Approximate values: calculated results with some random noise added.

Q: What is the approximate hybrid DFT (HSE06) pair binding energy for (Al_Ga-Ti_Ga)^0 from Al_Ga^0 + Ti_Ga^0 (energy cost of separating the pair) for the Al_Ga–Ti_Ga center in beta-Ga2O3? A: about -0.01 eV.
With exchange and correlation described by approximate DFT (r2SCAN), the migration barrier in the (0 0 1) plane for Ge hopping between interstitial positions in corundum Al2O3 (net charge 0) is 2.11 eV.
At the approximate hybrid DFT (HSE06) level, the (3−/5−) CTL below the CBM for the Ga_Hf–Mg_Hf center in HfZrO4 (Pc, No. 7, an ordered alloy) (remark: some electrons of Ga_Hf–Mg_Hf(-5) may be the host's own; Ga_Hf–Mg_Hf(-5) may not be converged; the host may rearrange around Ga_Hf–Mg_Hf(-5)) is about 0.66 eV.
Question: For PtSb(10-11)/ZrTe2(0001), what is the work of separation per unit area in approximate r2SCAN+rVV10? Answer: about 0.75 J/m2.
Approximate r2SCAN+rVV10 | Fd-3m Lu2Ti2O7(110) on Fm-3m Tl2PtCl6(110) | work of separation per unit area | about 0.61 J/m2
Q: What is the approximate HSE06 + spin-orbit coupling valence band offset Ev(In0.3125Ga0.6875Sb) − Ev(In0.25Ga0.75As0.25Sb0.75) for the junction between InxGa1−xSb (x = 0.3125) and In0.25Ga0.75As0.25Sb0.75, strained to InAs (110)? A: 0.1 eV.
